All values below are estimates from a machine-learned model of what the named method would give, not calculations or measurements. Some random noise has been added.

With the ML-HSE06 functional, the association energy (energy released on pairing, with all species neutral) for Te substituting for O with one W atom in place of a host Al atom as its nearest neighbour in Al2O3 (R-3c) works out to about 1.20 eV.
For a defect pair in 4H-SiC with substitutional La on the Si site next to Na occupying one Si site, the ML-HSE06 defect-pair binding energy (all species neutral, positive for attraction) is 0.3 eV.
Checked the ML-HSE06 neutral-pair binding energy for a single C atom replacing As and W occupying one In site on neighbouring sites in InGaAs2 (P-4m2) and got 0.62 eV.
The ML-HSE06 value of the defect-pair binding energy (all species neutral, positive for attraction) for Ni substituting for Ga paired with Li at an interstitial site at nearest-neighbour distance in GaAs (F-43m) is 1.1 eV.
The binding energy (energy released when two neutral defects form a neutral pair) for Au on the Si sublattice immediately neighbouring an extra Pd atom between lattice sites in β-Si3N4, according to ML-HSE06, is about 4.5 eV.
This section concerns substitutional As on the Zr site in the first coordination shell of the O vacancy in ZrO2 (P21/c) (remark: all defects neutral), whose pair binding energy in ML-HSE06 is 1.78 eV.
This section concerns one Ag atom adsorbed on the sheet immediately neighbouring an added Ni atom on top of the layer in monolayer MoS2, whose neutral-state binding energy in ML-HSE06 is about 1.3 eV.
For the neutral binding energy (referenced to the two isolated neutral defects, positive if pairing is favoured) of a defect pair in monolayer WS2 with a single Sb atom replacing W next to a single F atom replacing S, ML-HSE06 yields 2.4 eV.
As for B at a site normally held by Ga as a nearest neighbour of an interstitial C atom in β-Ga2O3, the pair binding strength (energy by which the neutral pair lies below its separate neutral constituents) with ML-HSE06 comes out at about 1.9 eV.
System: the first-neighbour pair formed by a single Au atom replacing Ga and vanadium at an interstitial site in β-Ga2O3; functional: ML-HSE06; neutral-pair binding energy (positive when the pair is more stable than its separate neutral parts): 5.29 eV.
The ML-HSE06 prediction for the pair stabilization energy (energy saved by combining two neutral defects into a neutral complex) of a complex of a single Sc atom replacing In and an extra Ni atom between lattice sites at nearest-neighbour separation in bixbyite In2O3 is 0.2 eV.
